Compound & Space group & System & Functional & Remark & Result \\
\hline
CdTe3 & Im-3m & - & ML-r²SCAN+rVV10 & - & estimated band gap 0.00 eV \\
amorphous Mg0.6Si0.35Y0.05O1.38 & - & - & ML-r²SCAN & a learned potential made the glass & static dielectric constant 8.6 \\
Cd0.0625Mg0.9375S/Al0.0625Ga0.9375As on GaAs(110) & - & - & ML-HSE06 + SOC & this method failed a lab check & hole barrier from the first layer into the second -2.40 eV \\
junction between Si1−xGex (x = 0.8125) and Si1−xSnx (x = 0.09375), pseudomorphic on Si(001) & - & - & ML-HSE06 + SOC & this method failed a lab check & hole barrier from the first layer into the second 0.47 eV \\
MgMo6O12(11-23) & R-3 & - & ML-r²SCAN & - & surface energy 1.33 J/m² \\
Rb(IF5)2(HF2) & I4/mcm & one fluorine and one iodine atom with their lattice sites swapped, charge: 0 & ML-r²SCAN & - & energy to exchange two nearby atoms 1.27 eV \\
Tl2Al2W3MoO16 & P21 & - & ML-r²SCAN+rVV10 & - & estimated band gap 3.15 eV \\
amorphous Al0.87Y0.09Hf0.04O1.52 & - & - & ML-r²SCAN with HSE06's shift & a learned potential made the glass; this method failed a lab check & estimated Tauc gap 5.86 eV \\
amorphous Si17Ge65Se18 & - & - & ML-r²SCAN & a learned potential made the glass & static dielectric constant 18.9 \\
Re(0001)–TiS3 monolayer interface & - & - & ML-r²SCAN+rVV10 with HSE06 band edges & this method failed a lab check & electron barrier 0.02 eV \\
TiO2(101) (P4_2/mnm)/InP(111)B (F-43m) & - & - & ML-r²SCAN+rVV10 with HSE06 band edges & - & valence offset (film less substrate) -2.22 eV \\
Mo3Ga on SiGe(110) & - & - & ML-r²SCAN & - & interface energy 1.21 J/m² \\
Rb2TlMn2Cl7 & I4/mmm & - & ML-r²SCAN+U+rVV10 & - & estimated band gap 4.53 eV \\
I-42d AgInS2(103) on F-43m GaAs(110) & - & - & ML-r²SCAN+rVV10 & this method failed a lab check & work of separation 1.04 J/m² \\
PdZnNi2F8 & C2/m & - & ML-HSE & - & electronic permittivity 2.58 \\
Ir3Tc gate on ZrO2, with 4.5 interfacial O atoms per nm² & - & - & ML-r²SCAN & a learned potential made the glass; this method failed a lab check & effective work function 5.15 eV \\
TlSbAsI6Cl5 & C2/m & - & ML-r²SCAN+rVV10 & - & electron effective mass 0.71 electron masses \\
CsBa3Sc4AgAu3 & R-3m & - & ML-r²SCAN & - & shear modulus 8.2 GPa \\
GaN(10-10) (P6_3mc)/CdS(10-10) (P6_3mc) & - & - & ML-r²SCAN+rVV10 with HSE06 band edges & - & valence offset (film less substrate) -0.27 eV \\
Ca3Eu6MnZn6P12 & C2/m & P and Zn on each other's sites, charge: 0 & ML-r²SCAN & - & energy to exchange two nearby atoms 2.26 eV \\
amorphous Si73Ta27 oxynitride with 33% N & - & - & ML-HSE & a learned potential made the glass & estimated gap with tail states 3.31 eV \\
In0.6Ge0.4O1.7 in contact with GaAs & - & - & ML-r²SCAN with hybrid band edges & a learned potential made the glass; this method failed a lab check & electron barrier -0.78 eV \\
amorphous silicon yttrium oxynitride (Si0.93Y0.07O0.675N0.86) & - & - & ML-r²SCAN & a learned potential made the glass & static dielectric constant 7.5 \\
K4TiNbO3F7 & Cm & - & ML-r²SCAN & - & electronic permittivity by r2SCAN 2.54 \\